# Machine-learning estimates for materials that may not exist (not calculations)

When C4H10NO5P (space group #2) (calculated at 300 K) is calculated with ML-r²SCAN, the lattice thermal conductivity κ_l in the absence of isotopic disorder is 1.67 W/(m·K).
When PdY(10-10) (P6_3/mmc) with a cubic Ir(100) overlayer, fit 2 is calculated with ML-r²SCAN+rVV10 (remark: this method failed a lab check), the W_sep is 4.10 J m⁻².
We ran ML-r²SCAN on the Zr3Pd2Zn9 (001) surface (space group #71) and found that its surface formation energy is 1.62 J m⁻².
We ran ML-r²SCAN on NiAgTe3Pt (space group #164) and found that its electrical resistivity at 300 K is 52 μΩ-cm.
When Si(TeS3)2 (space group #14) is calculated with ML-r²SCAN, the ε_∞ is 6.82.
When Pb3V deposited on a-SiO2 is calculated with ML-r²SCAN (remark: a learned potential made the glass), the unrelaxed W_ad is 0.04 J m⁻².
When La4C2SCl4O3 (space group P-1) is calculated with ML-r²SCAN, the hole effective mass is 5.9 m_e.
When Fm-3m VN(100) on P42/nmc ZrO2(001) is calculated with ML-r²SCAN+rVV10 with HSE06 band edges (remark: this method failed a lab check), the Schottky barrier to the conduction band is 1.23 eV.